Note: every value here is a machine-learned estimate of the named method's result; none was calculated or measured. Some random noise has been added.

ML-r2SCAN puts the relaxed work of separation (cost per unit area of detaching the film, with the impurity on the more favourable face) for RuO2(110) (rutile structure) coated with Ni(111), with 10.2 atoms of C per square nanometre at the boundary (remark: not checked against measurements) at 1.75 J/m².
The relaxed separation work obtained with ML-r2SCAN for the Au(111)/fluorite-type NiSi2(110) junction incorporating F at a coverage of 1/4 ML (remark: not checked against measurements) is 0.54 J/m².
In ML-r2SCAN, the solute segregation energy (energy with the dopant at its preferred interface site less that with it in the semiconductor) associated with LaOs2 on Si(111) with Zr at an interstitial site at the interface (remark: an idealized interface) is about -2.2 eV.
The predicted interfacial work of separation for YF3(001) (β-YF3 structure) coated with CuPd(110), with F at a dose of 6.9e14 cm^-2 at the boundary (remark: not checked against measurements), using ML-r2SCAN, is 0.7 J/m2.
ML-HSE06 attachment energy (one extra neutral interstitial joining a neutral cluster, positive if bound) for one Cu atom in an interstitial position attached to a vacant site bordered by two Se in substitutional positions in Si (Fd-3m): about 3.02 eV.
The predicted defect binding energy (pair and separate parts all uncharged, positive means bound) for an extra Zn atom between lattice sites next to the Mn_Al substitutional defect in Al2O3 (R-3c), using ML-HSE06, is 2.6 eV.
Estimated segregation energy for one Ti atom in an interstitial position in the interfacial region of amorphous Hf0.7Al0.3O1.59N0.18/SiGe(001) (remark: an idealized interface; a learned potential made the glass) (ML-r2SCAN): -0.8 eV.
With ML-HSE06, the interstitial detachment energy (cost of moving the added interstitial far from the cluster, all species neutral) for Si containing a single Na interstitial attached to the vacancy-dopant cluster C4V is 4.50 eV.
What does ML-HSE06 give for the complex binding energy (sum of the two neutral formation energies minus that of the neutral pair) of the Hf_i defect paired with Br at a site normally held by Ge at nearest-neighbour distance in SiGe, ordered as zinc blende (the real alloy is random)? 2.3 eV.
The entry for the Be_Si substitutional defect at the Si(001) face beneath a layer of Mo3Ga (remark: an idealized interface) records the ML-r2SCAN dopant segregation energy (positive if the dopant prefers the semiconductor interior to every interface site) as about -2.50 eV.
